ML estimates for real and hypothetical materials (not simulated directly).

1. Na8Li8V2SeN8 (P1, No. 1): ML-r2SCAN (remark: without LO-TO splitting) top optical phonon 843 cm-1
2. Si(TeO4)2 (C2/m, No. 12): ML-r2SCAN+rVV10 (remark: without LO-TO splitting) top optical phonon 932 cm-1
3. Sr3(AsO4)2 (R-3m, No. 166): ML-r2SCAN (remark: without LO-TO splitting) top optical phonon 866 cm-1
4. KIn6As5Te2 (Cm, No. 8): ML-r2SCANh (remark: without LO-TO splitting) top optical phonon 233 cm-1
5. Sr2Ga2SiO7 (P21, No. 4): ML-r2SCAN (remark: without LO-TO splitting) top optical phonon 970 cm-1
6. NiBe2 (I4/mmm, No. 139): ML-r2SCAN (remark: without LO-TO splitting) top optical phonon 685 cm-1
7. SmBeAlO4 (Pna21): ML-r2SCAN (remark: without LO-TO splitting) top optical phonon 938 cm-1
8. TiHfAs (P-62m, No. 189): ML-r2SCAN (remark: without LO-TO splitting) top optical phonon 295 cm-1
9. LaIr2P2 (I4/mmm, No. 139): ML-r2SCAN (remark: without LO-TO splitting) top optical phonon 400 cm-1
10. LiGe2P3 (Cmc21, No. 36): ML-r2SCAN (remark: without LO-TO splitting) top optical phonon 444 cm-1
11. BaZnSiS4 (Ama2, No. 40): ML-r2SCAN (remark: without LO-TO splitting) top optical phonon 541 cm-1
12. LaAg2F6 (C2/m): ML-r2SCAN (remark: without LO-TO splitting) top optical phonon 418 cm-1
13. CsHoSe2 (R-3m, No. 166): ML-r2SCAN+rVV10 (remark: without LO-TO splitting) top optical phonon 183 cm-1
14. CaZnAu2O5 (P3): ML-r2SCAN (remark: without LO-TO splitting) top optical phonon 651 cm-1
15. Ti7Ru6N3O15 (P-3, No. 147): ML-r2SCAN (remark: without LO-TO splitting) top optical phonon 756 cm-1
16. AcS (Fm-3m, No. 225): ML-r2SCAN+rVV10 (remark: without LO-TO splitting) top optical phonon 223 cm-1
17. HgCuS2 (P-4m2): ML-r2SCAN (remark: without LO-TO splitting) top optical phonon 296 cm-1
18. Hg5SeS4 (P3m1): ML-r2SCAN+rVV10 (remark: without LO-TO splitting) top optical phonon 285 cm-1
19. CaSO4 (I41/a, No. 88): ML-r2SCAN (remark: without LO-TO splitting) top optical phonon 1131 cm-1
20. CaTa2O6 (Pbcn, No. 60): ML-r2SCAN (remark: without LO-TO splitting) top optical phonon 887 cm-1
21. Tb3PdN (Pm-3m, No. 221): ML-r2SCAN (remark: without LO-TO splitting) top optical phonon 364 cm-1
22. NaCuF3 perovskite: ML-r2SCAN (remark: without LO-TO splitting) top optical phonon 508 cm-1
23. NaSr3RuO6 (R-3c): ML-r2SCAN+rVV10 (remark: without LO-TO splitting) top optical phonon 650 cm-1
24. CaSb2O3(PO4)2 (C2/c, No. 15): ML-r2SCAN (remark: without LO-TO splitting) top optical phonon 1158 cm-1
25. BaWF6 (P-1, No. 2): ML-r2SCAN+U (remark: without LO-TO splitting) top optical phonon 615 cm-1
26. AgHfO(NbO4) (C2/c): ML-r2SCAN (remark: without LO-TO splitting) top optical phonon 898 cm-1
27. trirutile CoTa2O6: ML-HSE06 (remark: without LO-TO splitting) top optical phonon 900 cm-1
28. NaLiTa2Se4 (P-3m1, No. 164): ML-r2SCAN (remark: without LO-TO splitting) top optical phonon 334 cm-1
29. Sr6ZnNb2O12 (P21, No. 4): ML-r2SCAN (remark: without LO-TO splitting) top optical phonon 791 cm-1
30. Ca2BiTiO6 (R3, No. 146): ML-r2SCAN (remark: without LO-TO splitting) top optical phonon 647 cm-1
31. Cu2MgSnSeS3 (P1, No. 1): ML-r2SCAN (remark: without LO-TO splitting) top optical phonon 353 cm-1
32. Ac2WO6 (P212121, No. 19): ML-r2SCAN (remark: without LO-TO splitting) top optical phonon 835 cm-1